orthorhombic SrSb$_2$O$_4$ (space group Pnma, no. 62)
functional: ML-r2SCAN, quasi-harmonic to first order
α$_V$/3 at 300 K (r2SCAN): 14.9 ppm/K

orthorhombic NiLiN (space group Pmc2$_1$, no. 26)
functional: ML-r2SCAN, quasi-harmonic to first order
α$_V$/3 at 300 K (r2SCAN): 11.9 ppm/K

triclinic Ta$_4$Li$_3$NaO$_{12}$ (space group P1, no. 1)
functional: ML-r2SCAN, quasi-harmonic to first order
α$_V$/3 at 300 K (r2SCAN): 11.3 ppm/K

monoclinic Au$_2$PtO$_5$ (space group P2$_1$/m, no. 11)
functional: ML-r2SCAN, quasi-harmonic to first order
α$_V$/3 at 300 K (r2SCAN): 6.2 ppm/K

LaYHfMnB2O10 (space group P-1)
functional: ML-r2SCAN
orientation-averaged linear expansion coefficient α(300 K): 5.5 ppm/K

tetragonal Ni$_2$HfB$_2$As (space group I4/mmm, no. 139)
functional: ML-r2SCAN
orientation-averaged linear expansion coefficient α(300 K): 9.8 ppm/K

cubic Ag$_3$Pd (space group Pm-3m, no. 221)
functional: ML-r2SCAN, quasi-harmonic to first order
α$_V$/3 at 300 K (r2SCAN): 17.0 ppm/K

cubic SnAg$_3$ (space group Pm-3m, no. 221)
functional: ML-r2SCAN, quasi-harmonic to first order
α$_V$/3 at 300 K (r2SCAN): 24.3 ppm/K